Estimates from a network trained on simulations.

According to ML-r2SCAN with HSE06 band edges, Eu at the Zn position (Eu_Zn) in orthorhombic Zn2SiO4 (zinc silicate) (Pnma) (at the allowed chemical potentials that minimize its formation energy) (remark: further charges may be stable) has a defect formation energy at mid-gap of 0.80 eV.

At the ML-r2SCAN with HSE06 band edges level, a Mn-on-Y substitution in orthorhombic YMg2NbN4 (#31) (in the growth that favours it most) (remark: further charges may be stable) shows a defect formation energy at mid-gap of 1.13 eV.

At the ML model of the study of a defect (r2SCAN, against HSE06's band edges, with one trapped carrier's self-interaction removed) level, P at the Cr position (P_Cr) in monoclinic V7CrMg32O40 (P2/m) (remark: further charges may be stable) shows an E_form (mid-gap Fermi level, growth conditions favoring the defect) of 2.47 eV.

According to an ML model of the study of a defect (r2SCAN, against HSE06's band edges), an interstitial H atom (H_i) in monoclinic Sc2Sr2O5 (C2/m) (remark: further charges may be stable) has an E_form (mid-gap Fermi level, growth conditions favoring the defect) of 0.76 eV.